Estimates from a network trained on simulations for possibly hypothetical materials (not simulated directly):

ML-HSE06 hybrid DFT predicts that Te-site N in ZnGa4As4Te (I-4) (remark: further charges may be stable) has an acceptor level (0/−1) above Ev of 0.0 eV.